Machine-learning estimates, not calculations

With estimated HSE06, we obtain for the Sc-B pair (Sc(Si)–B(Si)) in beta-Si3N4 an association energy (positive if bound) for (B(Si)-Sc(Si))^• from B(Si)^× + Sc(Si)^• of 1.11 eV.
Calculations on the Sr-Ga pair (Sr(La)–Ga(La)) in hexagonal La2O3 with ML-predicted HSE06 yield an association energy (positive if bound) for (Ga(La)-Sr(La))′′′ from Ga(La)′′ + Sr(La)′ of -0.08 eV.
Calculations on interstitial Pd (Pd(i)) diffusion in zinc-blende ZnS (q=+3) with ML-estimated HSE06 yield a migration barrier of 0.87 eV.
With estimated HSE06, we obtain for the W-Ca pair (W(Ga)–Ca(Ga)) in GaP an association energy (positive if bound) for Fermi level at the conduction band minimum of -0.19 eV.
With ML-r2SCAN, we obtain for Au migration by the interstitial mechanism in Ge (space group Fd-3m) (diamond-cubic, charge +1) a migration barrier of 0.29 eV.
With ML-HSE06, we obtain for the Li-As pair (Li(i)–As(Si)) in sinoite (Si2N2O) (remark: shallow levels aren't counted) a (2+/0) thermodynamic transition level above the valence band edge of 2.66 eV.
Calculations on B on Si's site next to interstitial Cr in α-quartz SiO2 (space group P3221) with ML-estimated HSE06 yield an association energy (positive if bound) for neutral defects of 4.81 eV.
Calculations on the Re-Ag pair (Re(Ga)–Ag(In)) in InGaZnO4 (space group P2/m, monoclinic) (atomically ordered alloy) with estimated HSE06 yield an association energy (positive if bound) for Fermi level in the middle of the gap of 1.99 eV.